compound; space group; functional; remark; predicted Eg [eV]
C5H4BrNO; #33; ML-r2SCAN+rVV10; -; 3.3
YbAgMo2O8; #186; ML-r2SCAN+U; -; 0.8
Pm2O3; #164; ML-r²SCAN; 4f levels left out; 4.4
Mg2TaN3; C2/c; ML-r²SCAN; -; 2.0
S5Ga4; Pmmn; ML-r²SCAN; -; 1.8
MgAl2Ag3; #123; ML-r²SCAN; -; 0.0
AgRhO2; #166; ML-r²SCAN; -; 0.9
K2BaSi3PtO10; #41; ML-r²SCAN; -; 2.1
B6Ir7Pd6; #139; ML-LDA; -; 0.0
LiBC4O8; #62; ML-r²SCAN; -; 3.9
Zn2OF2; #70; ML-r2SCAN+U; -; 2.6
Co2Ge6Al; #136; ML-r²SCAN; -; 0.0